# Properties predicted by machine learning (not first-principles results)

ML-DFT (r2SCAN) predicts that the (20-23) surface of Ba3ZrO5 (P63/mmc) (from the bulk band edges) has an ionization potential of 3.02 eV.

ML-hybrid DFT (HSE06) predicts that the (21-30) surface of AgYO2 (P63/mmc) (from the bulk band edges) has an ionization potential of 5.46 eV.

ML-DFT (r2SCAN) gives the (0001) surface of sodium fluoride (P63/mmc) (from the bulk band edges) an ionization potential of 7.75 eV.

ML-hybrid DFT (HSE06) gives the (100) surface of LiSrAsO4 (Pna21) (from the bulk band edges) an ionization potential of 7.02 eV.

ML-hybrid DFT (HSE06) gives the (102) surface of silver antimony sulfide (C2/c) (from the bulk band edges) an ionization potential of 5.67 eV.

ML-hybrid DFT (HSE06) predicts that the (122) surface of C18H12N2O4 (P-1) (from the bulk band edges) has an ionization potential of 6.14 eV.

ML-hybrid DFT (HSE06) predicts that the (001) surface of WMoS4 (Pmma) (from the bulk band edges) has an ionization potential of 5.65 eV.

ML-hybrid DFT (HSE06) gives the (010) surface of ScTaS4 (Pnc2) (from the bulk band edges) an ionization potential of 7.01 eV.

ML-hybrid DFT (HSE06) gives the (001) surface of CaZn2IrO6 (C2/c) (from the bulk band edges) an ionization potential of 6.34 eV.

ML-DFT (r2SCAN) gives the (011) surface of Ca2TiO4 (P21/c) (from the bulk band edges) an ionization potential of 5.91 eV.

ML-DFT (r2SCAN) predicts that the (001) surface of Ba7Pu2C3N12 (Cc) (from the bulk band edges) has an ionization potential of 1.93 eV.

ML-r2SCAN+rVV10 predicts that the (110) surface of Cu2ClGaTe4 (I-42m) (from the bulk band edges) has an ionization potential of 5.26 eV.

ML-hybrid DFT (HSE06) predicts that the (01-1) surface of C18H10Nb4O4Zn (P-1) (from the bulk band edges) has an ionization potential of 5.63 eV.

ML-hybrid DFT (HSE06) predicts that the (21-31) surface of Na2MoO4 (R-3) (from the bulk band edges) has an ionization potential of 7.74 eV.

ML-hybrid DFT (HSE06) predicts that the (0001) surface of CsMnGaSn2Br8 (P63mc) (from the bulk band edges) has an ionization potential of 6.03 eV.

ML-DFT (r2SCAN) predicts that the (101) surface of BaSr2GaO4Br (I4/mcm) (from the bulk band edges) has an ionization potential of 5.80 eV.